Properties predicted by machine learning for real and hypothetical materials (not calculations)

Task: estimate the ML-r2SCAN result for TaAg7Se3S3 (space group Cm).
Answer: maximum phonon gap 77 cm⁻¹

Task: estimate the ML-r²SCAN with HSE06 band edges result for Al on Mg's site in MgCN2 (space group R-3m) (in the growth that favours it most) (remark: further charges may be stable).
Answer: energy of formation for net charge +1 with the electron chemical potential at the VBM -0.6 eV

Q: What does ML-r²SCAN + spin-orbit coupling give for N$_{8}$H$_{8}$As$_{2}$F$_{4}$ (space group P2$_{1}$/c, #14)?
A: The spin splitting ΔE$_{VB}$ is 0.0 meV.

Q: What does ML-r2SCAN give for Fe3Mg4 (space group C2/m)?
A: The Debye temperature is 418 K.